Estimates, from a fitted model

For each compound: ML-estimated Debye temperature [K]; ML-estimated bulk modulus B [GPa]; ML-estimated formation enthalpy [eV/at.]; ML-estimated thermal expansion coefficient [10⁻⁶/K]
GeBi₄S₇ | 205 42 -0.34 14.2
Mo₈C₇ | 735 340 -0.20 5.6
Ir2Pd15Sb15 | 226 120 -0.50 13.2
Zn₁₃Tb | 352 90 -0.21 19.8
Ba₂RbS₃ | 207 35 -2.01 17.1
Ni₁.₀₈Si₀.₉₇Ge₀.₀₃ | 487 160 -0.44 12.1
PdTb0.7Bi0.3 | 196 100 -0.92 14.2
Ni₅Ru₃B₂ | 444 270 -0.16 9.8
AlPSi | 561 90 -0.54 3.2
NiSe₀.₅S₁.₅ | 375 80 -0.41 11.6
RePdIn | 246 160 -0.04 9.7
Ti₂Al₀.₈₈Ir₀.₁₂C | 673 150 -0.78 8.4
Ni0.98W0.02 | 457 200 0.00 12.7
YB₀.₁₈Rh₃C₀.₈₂ | 361 200 -0.60 8.8
NaZn3Sn2As5 | 242 52 -0.25 14.3
Pb₀.₂Sn₀.₇₄Se₀.₂₆Te₀.₈ | 186 41 -0.34 20.2
Al₄RhNdSi₂ | 421 110 -0.66 10.9
Mn₂.₁₅Ir₃Rh₂B₂ | 304 250 -0.37 9.5
Co₂KSe₃ | 185 25 -0.62 24.1
Im-3 LaSi12Os4 | 493 190 -0.43 7.9
Ir₀.₁₄Pt₀.₈₆ | 244 280 0.05 8.7
PbAgEr | 222 70 -0.42 14.7
Sr(GaPt)2 | 211 100 -0.81 13.4
Ni₄AgNd | 323 130 -0.24 12.9
Au₃Lu₂ | 196 110 -0.86 14.0
SiAl₂Pd₅ | 312 170 -0.85 13.5
Fe₄GaSm | 349 110 -0.21 12.3
SiMoPt | 360 250 -0.52 9.1
SmZnGa | 333 73 -0.60 13.6
Cr2.9V0.1Pt4As4 | 238 150 -0.40 11.6
SnAgTb | 268 72 -0.61 14.1
Sn₆Y₆B | 284 71 -0.80 12.5